Within ML-HSE06 + spin-orbit coupling, the interface of AlAs with InAlAs (In fraction 0.5625), pseudomorphic on Al0.9375Ga0.0625P(110) (remark: this method failed a lab check) is found to have a valence band discontinuity ΔE_v (positive if higher in the first layer) of -0.57 eV.

Within ML-r2SCAN+rVV10, a-(Al2O3)0.541(BaO)0.361(In2O3)0.098 (remark: a learned potential made the glass) is found to have a Young's modulus of 88 GPa.

Within ML-r2SCAN+rVV10, tetragonal SnPr2Se4 (space group I-42d) is found to have a ΔH_f of -1.71 eV/atom.

Within ML-HSE06 + spin-orbit coupling, GaAs0.875P0.125/Hg0.0625Zn0.9375Se0.9375Te0.0625 on GaP(001) (remark: this method failed a lab check) is found to have a valence band discontinuity ΔE_v (positive if higher in the first layer) of 0.61 eV.

Sr2Ni3RhSb4 (space group P-4m2) was studied in ML-DFT (r2SCAN), where its ΔH_f equals -0.61 eV/atom.

Within ML-r2SCAN+rVV10, CaZrO3(010) on top of ZnP2(001) (remark: this method failed a lab check) is found to have a work of separation of 1.02 J/m^2.

Within ML-PBE0, LuScO3 (space group C2/c) is found to have an ion-clamped dielectric constant of 3.77.

Within ML-DFT (r2SCAN), tetragonal Pd5SbP (space group P4/mmm) is found to have a ρ(300 K) of 27.9 μΩ cm.

Within ML-r2SCAN+rVV10 with HSE06 band edges, F-43m InP(110) on R3m MoS2(0001) is found to have a valence band discontinuity ΔE_v (positive if higher in the film) of 0.10 eV.

Within ML-r2SCAN+rVV10, monolayer phosphorene on VS2 is found to have an ideal work of separation (unrelaxed) of 0.33 J/m^2.

A neutral niobium vacancy (V_Nb) in monoclinic CaNbO4 (space group C2/c) (Nb-rich growth conditions) was studied in ML-DFT (r2SCAN), where its E_form equals 13.83 eV.

a-(HfO2)0.87(BaO)0.13 was studied in ML-DFT (r2SCAN) (remark: a learned potential made the glass), where its static k value equals 17.7.